Estimates for ideal, clean interfaces

cubic ScS(100) covered by bcc Nb(100) by estimated r2SCAN+rVV10 => work of separation 2.16 J/m²
C2/m SrBi2O4(100) on Pm-3m Ca3BiN(110) by estimated r2SCAN+rVV10 => work of separation 0.58 J/m²
orthorhombic Cu2GeTe3(121) covered by cubic TmAu(110) by estimated r2SCAN+rVV10 => work of separation 1.82 J/m²
SiO2(001) [I-42d] covered by rhombohedral AlF3(01-12) by estimated r2SCAN+rVV10 => work of separation 2.73 J/m²